# Predictions of a model fitted to DFT (not calculations)

Q: What does an ML model of the study of a defect (r2SCAN+rVV10, against HSE06's band edges) give for interstitial germanium in monoclinic As8S9 [P2/c] (remark: further charges may be stable)?
A: The defect formation energy (DFE) with EF at the center of the band gap, under defect-favoring growth conditions is 1.78 eV.

Q: What does ML-PBEsol+SOC give for tetragonal Sr2CuAl7 [P4mm]?
A: The intrinsic resistivity at 300 K is 17.7 μΩ cm.